# A fitted model's guesses for materials that may not exist

[ML-r2SCAN meta-GGA] Al4C3NSc in C2/m: predicted energy band gap = 0.56 eV
[ML-r2SCANh] CuPdO3 in Cmmm: predicted energy band gap = 0.60 eV
[ML-r2SCAN meta-GGA] BaZnTi2P4 in P213: predicted energy band gap = 0.04 eV
[ML-r2SCAN+rVV10] Ru3GaAs2 in C2/c: predicted energy band gap = 0.00 eV
[ML-r2SCAN+U+rVV10] Mn3NiO8 in R-3m: predicted energy band gap = 1.46 eV
[ML-r2SCAN meta-GGA] NPd10TaTe2 in P4/mmm: predicted energy band gap = 0.00 eV
[ML-r2SCAN meta-GGA] La4Pt3Rh9Y2 in Pm: predicted energy band gap = 0.00 eV
[ML-r2SCAN meta-GGA] Ge4Tm2V3 in Pnma (remark: 4f levels left out): predicted energy band gap = 0.00 eV